Surrogate-model predictions

Within ML-predicted HSE06, Te on N's site next to Zn on Si's site in β-Si3N4 is found to have a binding energy (positive if they attract) (Fermi level at the conduction band's bottom) of -0.24 eV.
Within ML-HSE06, substitutional Zn on the Si site adjacent to an interstitial Fe atom in silicon is found to have an energy released by the reaction Zn_Si(-2) + Fe_i(+1) → Zn_Si–Fe_i(-1) of 1.3 eV.
Within ML-predicted HSE06, As on N's site next to interstitial C in wurtzite GaN (P63mc) is found to have an energy gain upon As_N(0) + C_i(+2) → As_N–C_i(+2) of 0.69 eV.
Interstitial F next to interstitial N in 4H-SiC (P63mc) was studied in ML-estimated HSE06, where its fixed-charge binding energy for F_i(+1) + N_i(+1) → F_i–N_i(+2) equals 1.7 eV.
Within ML-predicted HSE06, arsenic in place of one tin atom next to a Cu_i interstitial in rutile SnO2 (P42/mnm) is found to have a reaction energy gain for As_Sn(+1) + Cu_i(+2) → As_Sn–Cu_i(+3) of -0.4 eV.
Within ML-predicted HSE06, As on Hf's site next to interstitial O in monoclinic HfO2 is found to have a binding energy of the -3 complex of 0.22 eV.
Within ML-estimated HSE06, an arsenic atom occupying a nitrogen site paired with a manganese interstitial in wurtzite AlN (P63mc) is found to have a defect-pair binding energy for As_N(0) + Mn_i(0) → As_N–Mn_i(0) of 0.34 eV.
The C_O-La_Ga complex in monoclinic Ga2O3 was studied in ML-estimated HSE06, where its pair binding energy at total charge 0 equals -0.42 eV.
The C_i-Cl_i pair in monoclinic ZrO2 was studied in ML-estimated HSE06, where its charge-conserving binding energy for C_i(-1) + Cl_i(0) → C_i–Cl_i(-1) equals 0.9 eV.
A complex of the C interstitial and Ga occupying one As site at nearest-neighbour separation in zinc-blende GaAs was studied in ML-predicted HSE06, where its binding energy at E_F = mid-gap equals 1.64 eV.
Within surrogate HSE06, Y on B's site next to a vacancy of N in BN (F-43m) is found to have a reaction energy gain for Y_B(0) + v_N(+2) → Y_B–v_N(+2) of 3.25 eV.
The Si_La-Li_i pair in hexagonal La2O3 was studied in ML-estimated HSE06, where its binding energy (positive if they attract) (Fermi level at the conduction band's bottom) equals 0.19 eV.
Cr on C's site next to Mg on C's site in diamond was studied in ML-HSE06, where its binding energy (Fermi level at mid-gap) equals 4.9 eV.
Within estimated HSE06, the Te_O substitutional defect and the Cu_i defect side by side in α-Al2O3 (R-3c) is found to have a binding energy (positive if they attract) (Te_O(0) + Cu_i(-1) → Te_O–Cu_i(-1)) of 1.03 eV.
The 1NN complex of one B atom in place of a host Ca atom with Br on the F sublattice in alpha-CaF2 was studied in estimated HSE06, where its E_B (neutral) equals 1.62 eV.
Within ML-predicted HSE06, a complex of I on the O sublattice and substitutional In on the La site at nearest-neighbour separation in rhombohedral LaAlO3 is found to have a binding energy with pair and constituents neutral of 0.68 eV.